Please note that all values here are machine-learned estimates of the indicated method's results, not actual calculations or measurements. Some random noise has been added.

The surrogate HSE06 prediction for the defect-pair binding energy of an interstitial Nb atom and substitutional B on the Si site side by side in SiGe, ordered as zinc blende (the real alloy is random) (remark: all defects neutral) is 1.6 eV.
The surrogate r2SCAN functional places the interfacial work of separation (both surfaces relaxed, impurity retained by the one that binds it more strongly) for an overlayer of Mg(0001) on B-ended MgB2(0001) (aluminium diboride structure) with H at 1.8 atoms per nm² at the buried interface (remark: not checked against measurements) at 3.4 J/m2.
The surrogate HSE06 data give the incremental interstitial binding energy for Co at an interstitial site attached to a complex of one vacancy and two Sb on adjoining lattice sites in germanium (remark: all defects neutral) as 2.86 eV.
Result for the nearest-neighbour configuration of Na at a site normally held by Si and the Ni-on-Ge substitution in SiGe, ordered as zinc blende (the real alloy is random) (remark: all defects neutral), surrogate HSE06 level, pairwise binding energy: 1.6 eV.
For a system consisting of a substitutional C atom at the Ge(111) face beneath a layer of Nb (remark: an idealized interface), the surrogate r2SCAN segregation energy (energy change on moving the dopant from inside the semiconductor to its most stable interface site) is -1.65 eV.
The surrogate r2SCAN functional places the work of separation (relaxed, with the impurity staying on whichever surface gives the lower energy) for rock salt-type MgO(110) covered first with Cl at an areal density of 8.0 nm^-2 and then with TiN(001) (remark: not checked against measurements) at about 0.4 J/m2.
The surrogate HSE06 functional places the pairing energy (isolated neutral defects minus neutral pair, positive if bound) for the Li-on-Ge substitution paired with Sn on a host lattice site at nearest-neighbour distance in Ge at about 0.75 eV.
System: the Ag(001)-on-CuAl2-type Ta2B(101) interface carrying a sheet density of 1.1e15 Zr atoms per cm² (remark: not checked against measurements); functional: surrogate r2SCAN; relaxed adhesion energy (work per area to split the interface, minimized over which surface keeps the impurity): 2.17 J/m2.
For the pair dissociation energy (energy needed to split the neutral pair into isolated neutral defects) of Pd at a site normally held by Si immediately neighbouring the H_i defect in SiGe, ordered as zinc blende (the real alloy is random), surrogate HSE06 yields 2.02 eV.
The short answer is that the surrogate HSE06 binding energy of the added interstitial for one O atom in an interstitial position attached to a vacant site bordered by one Sb in substitutional positions in silicon (remark: all defects neutral) is about 2.4 eV.
For the Co interstitial bound to a dopant-vacancy complex of composition In4V in Si (Fd-3m), the surrogate HSE06 incremental binding energy (separate cluster and interstitial minus the combined complex, all neutral) is 1.7 eV.
Checked the surrogate HSE06 neutral-pair binding energy for one Nb atom in an interstitial position as a nearest neighbour of F at a site normally held by C in SiC (F-43m) and got 3.7 eV.
The surrogate HSE06 data give the binding energy (cost of moving the two defects far apart, all species neutral) for an empty O lattice site with the S interstitial as its nearest neighbour in In2O3 (Ia-3) as 4.58 eV.
